Approximate values from a learned model for known or invented materials

tetragonal LaCuOSe (100)/tetragonal SrWO4 (112) junction | ML-r2SCAN+rVV10 (remark: this method failed a lab check) | work of separation 0.80 J/m²
Cu2GdNbO6 in P21/c | ML-r2SCAN and HSE06 | electronic permittivity 5.10
Cs2PbSe2 in P3221, (01-11) surface | ML-r2SCAN | surface energy 0.15 J/m²
NdBr in Fm-3m | ML-HSE06 (remark: 4f levels left out) | predicted band gap 0.00 eV